Machine-learning estimates, not calculations

estimated r²SCAN+rVV10 gives a film of Ti(0001) on SrGa4(112) a W_sep of 2.8 J/m^2. estimated r²SCAN+rVV10 predicts that a film of PrHg(110) on B6O(01-12) (remark: this method failed a lab check: work of separation) has a W_sep of 2.7 J/m^2. estimated r²SCAN+rVV10 gives a film of Li(111) on Li2Se(111) (remark: this method failed a lab check: work of separation) a W_sep of 0.5 J/m^2. estimated r²SCAN+rVV10 predicts that a film of LaNi2(111) on CsO(010) (remark: this method failed a lab check: work of separation) has a W_sep of 0.9 J/m^2. estimated r²SCAN+rVV10 gives a film of LuPO4(100) on BP(110) a W_sep of 0.4 J/m^2. estimated r²SCAN+rVV10 predicts that a film of Bi(0001) on ZnSe(111)A (remark: this method failed a lab check: work of separation) has a W_sep of 0.4 J/m^2. estimated r²SCAN+rVV10 gives Pb(111) on CoSi(001) (FeSi structure) (remark: this method has passed no lab check, and failed one on pairs that react) a W_sep of 1.6 J/m^2. estimated r²SCAN+rVV10 predicts that a film of Mg2Sn(111) on cubic CdS(110) has a W_sep of 0.8 J/m^2.